Estimated by a model fitted to DFT

Q: What does surrogate r2SCAN+rVV10 give for a film of ScB2 (10-11) (P6/mmm) on TiC (100) (Fm-3m)?
A: The interface separation energy is 2.89 J m⁻².

Q: What does surrogate r2SCAN+rVV10 give for a film of ZrC (100) (Fm-3m) on Hf2Te (001) (C2/m)?
A: The interface separation energy is 1.31 J m⁻².

Q: What does surrogate r2SCAN+rVV10 give for Ag(001) on InTaO4(−111) (wolframite structure) (remark: this method failed a lab check: a work of adhesion's change between two substrates)?
A: The work of interfacial separation per unit area is 0.82 J m⁻².

Task: estimate the surrogate r2SCAN+rVV10 result for a film of Al (111) (Fm-3m) on TlBiS2 (0001) (R-3m) (remark: this method failed a lab check: work of separation).
Answer: interface separation energy 0.36 J m⁻²

Q: What does surrogate r2SCAN+rVV10 give for a film of Sr2TiO4 (001) (I4/mmm) on ZnRh2O4 (100) (Fd-3m)?
A: The interface separation energy is 1.44 J m⁻².

Q: What does surrogate r2SCAN+rVV10 give for a film of HfB2 (0001) (P6/mmm) on PtCoO2 (01-12) (R-3m)?
A: The interface separation energy is 4.62 J m⁻².

Q: What does surrogate r2SCAN+rVV10 give for a film of PtCoO2 (01-12) (R-3m) on Cu (111) (Fm-3m)?
A: The interface separation energy is 2.26 J m⁻².

Task: estimate the surrogate r2SCAN+rVV10 result for a film of Nb5Si3 (110) (I4/mcm) on Ti (0001) (P63/mmc).
Answer: interface separation energy 4.88 J m⁻²

Q: What does surrogate r2SCAN+rVV10 give for a film of Hf2Si (101) (I4/mcm) on CoSn (10-10) (P6/mmm)?
A: The interface separation energy is 3.38 J m⁻².

Q: What does surrogate r2SCAN+rVV10 give for a film of Fe3Si (110) (Fm-3m) on Au (110) (Fm-3m)?
A: The interface separation energy is 3.1 J m⁻².

Q: What does surrogate r2SCAN+rVV10 give for Imm2 Cu2SnTe3(010) on P63/m Si3N4(11-20) (remark: this method failed a lab check: work of separation)?
A: The interface separation energy is 1.08 J m⁻².

Q: What does surrogate r2SCAN+rVV10 give for K (110)/TiO2 (001) (brookite structure) (remark: this method failed a lab check: a work of adhesion's change between two substrates)?
A: The work of interfacial separation per unit area is 1.01 J m⁻².